These calculated values have been blurred a little, so none is exact

| formula | space group | system | theory | remark | result |
|---|---|---|---|---|---|
| monoclinic HfO2 | P21/c | Ti-on-Hf substitution paired with an interstitial H atom at nearest-neighbour distance | approximate HSE06 | - | binding energy (positive if they attract) (Fermi level at the conduction band's bottom) -0.44 eV |
| α-quartz SiO2 | P3221 | B in place of one Si atom paired with Hf substituting for Si | approximate HSE06 | the host may rearrange around B_Si–Hf_Si(+1) | ε(+1/0) above the valence band maximum 0.29 eV |
| 4H-SiC | - | Si_C-O_i pair | approximate HSE06 | - | 0/-2 level, VBM-referenced 2.77 eV |
| monoclinic ZrO2 | P21/c | La at a site normally held by Zr and Nb occupying one Zr site on neighbouring sites | approximate HSE06 | the host may rearrange around La_Zr–Nb_Zr(+2); the host may rearrange around La_Zr(+1) | pair binding energy at total charge +2 0.37 eV |
| β-Ga2O3 | C2/m | complex of Be on the Ga sublattice and substitutional Be on the Ga site at nearest-neighbour separation | approximate HSE06 | - | binding energy of the complex formed via Be_Ga(0) + Be_Ga(0) → Be_Ga–Be_Ga(0) 0.16 eV |
| HfZrO4 | Pc | W_Hf substitution next to a V_Hf vacancy, an ordered alloy | approximate HSE06 | W_Hf–v_Hf can rearrange into a lower defect; v_Hf(0) can rearrange into a lower defect; the host may rearrange around v_Hf(0); v_Hf can rearrange into a lower defect; a level of W_Hf–v_Hf may be missing | E_B (neutral) 3.89 eV |
| Al2O3 | R-3c | vacancy-mediated Mg diffusion, corundum, on Al's site, paired with a vacancy of Al, charge -4 | approximate HSE06 | 1 of the search's elastic bands or relaxations gave no result, which could hide a lower path; The guest and the vacancy have formal charges of one sign, so they may repel, and be kept together only by the definition | energy barrier for diffusion (excluding formation) (within the (0 0 1) plane) 2.55 eV |
| wurtzite GaN | P63mc | single C atom replacing Ga paired with C at a site normally held by N at nearest-neighbour distance | approximate HSE06 | - | energy gain upon C_Ga(+1) + C_N(-1) → C_Ga–C_N(0) 1.6 eV |
| diamond cubic Si | Fd-3m | Bi on the Si sublattice and Se substituting for Si on neighbouring sites | approximate HSE06 | - | binding energy (positive if they attract) (Bi_Si(0) + Se_Si(0) → Bi_Si–Se_Si(0)) 1.03 eV |
| wurtzite AlN | - | B atom occupying an Al site paired with Ga at an Al site | approximate HSE06 | - | complex binding energy for total charge 0 -0.08 eV |